None of the values below was calculated or measured; each is a machine-learned estimate of what the named method would yield. Some random noise has been added.

For the best-site segregation energy of a substitutional N atom at the interface of PdIn on Ge(001) (remark: an idealized interface), surrogate r2SCAN yields about -1.6 eV.
Note that the surrogate r2SCAN segregation energy (minimum dopant energy over interface sites minus its energy within the semiconductor) for the Bi_Si substitutional defect in the interfacial region of Be/Si(110) (remark: an idealized interface) is about -0.6 eV.
Evaluating the segregation energy per atom (most stable interface position minus a position inside the semiconductor) for the ScCo/SiGe(001) interface with the F interstitial (remark: an idealized interface) with surrogate r2SCAN gives -1.7 eV.
If surrogate r2SCAN is used for an extra W atom between lattice sites at the boundary between Si(110) and a film of Cd (remark: an idealized interface), the resulting segregation energy (minimum dopant energy over interface sites minus its energy within the semiconductor) is about -1.11 eV.
The surrogate r2SCAN prediction for the interface segregation energy of the V/Ge(001) interface with a substitutional In atom (remark: an idealized interface) is -0.6 eV.
We consider an extra Ni atom between lattice sites at the interface that Si(001) forms with NiGe (remark: an idealized interface), for which the surrogate r2SCAN segregation energy is about -1.0 eV.
With exchange and correlation described by surrogate r2SCAN, the energy of segregation (dopant at the optimal interface site minus dopant in the semiconductor) for the Zn-on-Ge substitution at the interface that Ge(001) forms with TiAl2 (relaxed from COD 1528043) (remark: an idealized interface) is about -1.2 eV.
Based on surrogate r2SCAN, the interface segregation energy (lowest-energy interface site minus semiconductor bulk site) for a substitutional P atom located at the Ge(110)/NiSi (MnP type) boundary (remark: an idealized interface) is estimated at -1.57 eV.
Q: What is the surrogate r2SCAN dopant segregation energy for Ag at an interstitial site at the junction of VN (rock salt) and Si(001) (remark: an idealized interface)? A: -1.4 eV.
What does surrogate r2SCAN give for the best-site segregation energy (interface minus semiconductor interior) of a single Cl interstitial at the boundary between Si(001) and a film of Hf3Ge2 (remark: an idealized interface)? about -4.0 eV.
In the surrogate r2SCAN description of one Te atom in place of a host Si atom in the interfacial region of Mo (bcc)/Si(001) (remark: an idealized interface), the interfacial dopant segregation energy is -1.0 eV.
If you need the segregation energy per atom (most stable interface position minus a position inside the semiconductor) for the Mo_i defect at the interface between amorphous Al2O3 and Si(001) (remark: an idealized interface; a learned potential made the glass), surrogate r2SCAN gives about -0.3 eV.
For a system consisting of the Gd3Si5 (AlB2 type with ordered vacancies)/Ge(001) heterointerface hosting an interstitial Al atom (remark: an idealized interface), the surrogate r2SCAN segregation energy per atom (most stable interface position minus a position inside the semiconductor) is -3.2 eV.
For reference, the surrogate r2SCAN segregation energy (energy change on moving the dopant from inside the semiconductor to its most stable interface site) for N on the Si sublattice at the interface of Si(111) with an overlayer of ReSi (remark: an idealized interface) is about -0.85 eV.
For the dopant segregation energy of the Ti_i defect at the Si(110) face beneath a layer of NiP3 (relaxed from COD 1526484) (remark: an idealized interface), surrogate r2SCAN yields -2.0 eV.
In the surrogate r2SCAN description of interstitial Nb at the plane of contact between EuSi2 and Ge(110) (remark: an idealized interface), the segregation energy (energy change on moving the dopant from inside the semiconductor to its most stable interface site) is -3.8 eV.
We report the surrogate r2SCAN segregation energy for the W interstitial at the interface of La (fcc) on SiGe(110) (remark: an idealized interface) as -2.4 eV.
